# Surrogate-model predictions

With ML-DFT-r2SCAN, we obtain for LaTiN3 (space group P21/c) an electronic contribution to the dielectric constant from r2SCAN of 9.7.
With ML-HSE06 with spin–orbit coupling, we obtain for GeSn (Sn fraction 0.125)/AlP, (110) orientation, at the in-plane lattice constant of Si (remark: this method failed a lab check) a conduction-band edge of AlP above that of Ge0.875Sn0.125 of 0.13 eV.
Calculations on monoclinic MnCu3Pd4O12 (space group Cm) with ML-GW (G₀W₀@r2SCAN) yield a predicted energy band gap of 0.53 eV.
Calculations on monoclinic Rb2UTl2W3Cl15 (space group C2/m) with ML-r2SCAN+U yield an electron effective mass of 7.3 m_e.
Calculations on Zn3OS2 (space group Cmm2) with ML-r2SCAN and r2SCAN+rVV10 yield a static relative permittivity of 9.4.
With ML-DFT-r2SCAN, we obtain for Cs3KSr4O6 (space group F-43m) a hole mass of 3.4 m_e.
Calculations on monoclinic YInGeS4 (space group Cm) with ML-DFT-HSE06 yield an electronic contribution to the dielectric constant of 6.38.
With ML-r2SCAN with HSE06 band edges, we obtain for Cr on Al's site in Al11In3Bi2P12 (space group P-43m) (in the growth that favours it most) (remark: further charges may be stable) a defect formation energy E^f for a mid-gap Fermi level of 1.42 eV.
Calculations on triclinic Ta4O7(001) surface (space group P-1) with ML-DFT-r2SCAN yield an ionization potential of 4.47 eV.
With ML-DFT-r2SCAN, we obtain for tetragonal Ti9Os6Pt2C2 (space group P4mm) an average linear thermal expansion coefficient at room temperature of 6.6 10⁻⁶/K.
Calculations on the (20-1) surface of B2Ti6O13 (space group C2/m) with ML-r2SCAN+U yield a surface energy σ of 0.98 J/m².
Calculations on a-Te-Zr-Si (34 at.% Zr and 21 at.% Si, balance Te) with ML-r2SCAN with HSE06's shift (remark: a learned potential made the glass; this method failed a lab check) yield a predicted Tauc bandgap Eg of 1.48 eV.